Estimates for ideal, clean interfaces

{"compound": "cubic Ar (111) with a TiAl3-type NbGa3 (101) overlayer", "method": "ML-estimated r²SCAN+rVV10", "remark": "this method failed a lab check: work of separation", "work of separation W_sep [J m-2]": 0.17}
{"compound": "P63/mmc AuSn(10-11) on Fm-3m NbN(100)", "method": "ML-estimated r²SCAN+rVV10", "work of separation W_sep [J m-2]": 1.59}
{"compound": "R-3 YI3(0001) on P63/mmc GaSe(0001)", "method": "ML-estimated r²SCAN+rVV10", "work of separation W_sep [J m-2]": 0.19}
{"compound": "cubic KMgF3 (100) with a cubic Ge (111) overlayer", "method": "ML-estimated r²SCAN+rVV10", "work of separation W_sep [J m-2]": 0.27}
{"compound": "Cmcm SrSn(111) on P6/mmm YCu5(11-21)", "method": "ML-estimated r²SCAN+rVV10", "work of separation W_sep [J m-2]": 1.71}
{"compound": "P63/mmc Os(10-11) on P63/m Ti3Se4(10-10)", "method": "ML-estimated r²SCAN+rVV10", "work of separation W_sep [J m-2]": 2.58}
{"compound": "orthorhombic SrCaGe (101) with an orthorhombic InI (001) overlayer", "method": "ML-estimated r²SCAN+rVV10", "work of separation W_sep [J m-2]": 1.1}
{"compound": "cuprite Cu2O (111) with a cubic PbF2 (110) overlayer", "method": "ML-estimated r²SCAN+rVV10", "work of separation W_sep [J m-2]": 0.76}
{"compound": "P213 CoSi(100) on P63/mmc Ru2B3(10-10)", "method": "ML-estimated r²SCAN+rVV10", "work of separation W_sep [J m-2]": 3.88}
{"compound": "cubic BP (110) with a cubic Li2Te (111) overlayer", "method": "ML-estimated r²SCAN+rVV10", "work of separation W_sep [J m-2]": 0.41}
{"compound": "tetragonal Mo2B (001) with a tetragonal ZrAl3 (001) overlayer", "method": "ML-estimated r²SCAN+rVV10", "work of separation W_sep [J m-2]": 4.71}
{"compound": "HfO2 (001) (baddeleyite structure)/Re (0001) interface", "method": "ML-estimated r²SCAN+rVV10", "remark": "this method failed a lab check: a work of adhesion's change between two substrates", "work of separation W_sep [J m-2]": 1.6}
{"compound": "cubic GaP (110) with a rhombohedral Bi2Te2Se (0001) overlayer", "method": "ML-estimated r²SCAN+rVV10", "work of separation W_sep [J m-2]": 0.29}
{"compound": "La(001) on BeO(10−10) (wurtzite structure)", "method": "ML-estimated r²SCAN+rVV10", "remark": "this method failed a lab check: a work of adhesion's change between two substrates", "work of separation W_sep [J m-2]": 0.66}
{"compound": "m-LaVO4 (010) with a rhombohedral RbSmO2 (10-11) overlayer", "method": "ML-estimated r²SCAN+rVV10", "work of separation W_sep [J m-2]": 1}
{"compound": "Si-terminated Mo3Si (110) (A15 type)/Mg (0001) interface", "method": "ML-estimated r²SCAN+rVV10", "remark": "this method has passed no lab check, and failed one on pairs that react", "work of separation W_sep [J m-2]": 2}
{"compound": "P6/mmm YCo5(11-21) on P6/mmm LaZn5(0001)", "method": "ML-estimated r²SCAN+rVV10", "work of separation W_sep [J m-2]": 3.25}
{"compound": "cubic LaS (100) with a tetragonal CuAu (101) overlayer", "method": "ML-estimated r²SCAN+rVV10", "work of separation W_sep [J m-2]": 1.85}
{"compound": "LaAlO3 (10−14) (rhombohedral perovskite type)/Cr (110) interface", "method": "ML-estimated r²SCAN+rVV10", "remark": "this method failed a lab check: a work of adhesion's change between two substrates", "work of separation W_sep [J m-2]": 1.93}
{"compound": "C2/c BiO2(100) on Pnma LaGaO3(100)", "method": "ML-estimated r²SCAN+rVV10", "work of separation W_sep [J m-2]": 0.85}
{"compound": "TiAl(101) on CaMoO4(112) (scheelite structure)", "method": "ML-estimated r²SCAN+rVV10", "remark": "this method failed a lab check: a work of adhesion's change between two substrates", "work of separation W_sep [J m-2]": 1.75}
{"compound": "F-43m ScPtSb(110) on R-3m CuInO2(01-12)", "method": "ML-estimated r²SCAN+rVV10", "work of separation W_sep [J m-2]": 1.86}
{"compound": "AlN (11−20) (wurtzite type)/CuAu (101) interface", "method": "ML-estimated r²SCAN+rVV10", "remark": "this method failed its lab check", "work of separation W_sep [J m-2]": 1.75}
{"compound": "half-Heusler LiAlSi (100) with a cubic TiN (100) overlayer", "method": "ML-estimated r²SCAN+rVV10", "remark": "this method failed a lab check: work of separation", "work of separation W_sep [J m-2]": 1.61}
{"compound": "orthorhombic Nb5B6 (010) with a D8m W5Si3 (100) overlayer", "method": "ML-estimated r²SCAN+rVV10", "work of separation W_sep [J m-2]": 3.28}
{"compound": "inverse perovskite K3AuO (110) with a cubic Cs2TeCl6 (110) overlayer", "method": "ML-estimated r²SCAN+rVV10", "work of separation W_sep [J m-2]": 0.3}
{"compound": "P6/mmm LaGa2(10-12) on Pm-3n Nb3Pt(110)", "method": "ML-estimated r²SCAN+rVV10", "work of separation W_sep [J m-2]": 3.18}
{"compound": "W5Si3-type V5Si3 (110) with a tetragonal ZrSiS (001) overlayer", "method": "ML-estimated r²SCAN+rVV10", "work of separation W_sep [J m-2]": 1.88}
{"compound": "rhombohedral Bi (0001) with a Cu3Au-type VIr3 (111) overlayer", "method": "ML-estimated r²SCAN+rVV10", "work of separation W_sep [J m-2]": 1.56}
{"compound": "hexagonal BaAgSb (0001) with a trigonal SrMg2N2 (0001) overlayer", "method": "ML-estimated r²SCAN+rVV10", "work of separation W_sep [J m-2]": 0.43}
{"compound": "β-BiF3 (010) with an orthorhombic InBr (010) overlayer", "method": "ML-estimated r²SCAN+rVV10", "work of separation W_sep [J m-2]": 0.28}
{"compound": "Td-TaIrTe4 (001) with a cubic NiAl (110) overlayer", "method": "ML-estimated r²SCAN+rVV10", "work of separation W_sep [J m-2]": 0.79}